Learned estimates of DFT results for materials that may not exist

With ML-r2SCAN+rVV10 with HSE06 band edges, we obtain for a missing aluminum atom (V$_{\mathrm{Al}}$) in Be$_{3}$Al$_{3}$Te$_{9}$As$_{7}$ (P2$_{1}$/c) (remark: further charges may be stable) a donor level (0/1+) above E$_{v}$ of 0.21 eV.